Calculated results with some random noise added

The P_Te–V_Te complex in charge state +1 in ZnTe (zinc-blende) was studied in approximate r2SCAN, where its migration barrier (in all three dimensions) equals 2.47 eV.
The W_Sn–V_Sn complex in charge state -2 in SnO2 (P42/mnm) (rutile) was studied in approximate HSE06, where its hopping barrier for long-range diffusion (along [0 0 1]) equals 3.89 eV.
Within approximate HSE06, In substituting for Si next to a Cr interstitial in silicon is found to have a pair binding energy at total charge 0 of 0.42 eV.
Fe on Ga's site next to Ge on Ga's site in wurtzite GaN (P63mc) was studied in approximate HSE06, where its binding energy of the complex formed via Fe_Ga(-1) + Ge_Ga(+1) → Fe_Ga–Ge_Ga(0) equals 0.53 eV.
Within approximate HSE06, a single Si atom replacing Hf with a vacancy left by a missing O atom as its nearest neighbour in hafnon (HfSiO4) is found to have a binding energy associated with Si_Hf(-2) + v_O(0) → Si_Hf–v_O(-2) of 1.19 eV.
A N_S substitution paired with a missing S atom in 2H-MoS2 (P63/mmc) was studied in approximate HSE06 (remark: N_S–v_S(-2) has its parts in two layers; at or just beyond a band edge in HSE06), where its energy of the -1/-2 transition above the valence band top equals 1.33 eV.
The V_O defect adjacent to a vacancy left by a missing O atom in orthorhombic Si2N2O was studied in approximate HSE06, where its transition level above valence band (0/-1) equals 5.61 eV.
Within approximate HSE06, the nearest-neighbour pair of Na on the Mg sublattice and Ti on the Mg sublattice in rock-salt MgO is found to have an energy lowering upon pairing, Na_Mg(-1) + Ti_Mg(0) → Na_Mg–Ti_Mg(-1) of 0.33 eV.